Task: estimate the ML-r2SCAN+rVV10 with HSE06 band edges result for an YCuS2(100)/GaAs(100) stack, fit 2.
Answer: valence offset (film less substrate) -1.41 eV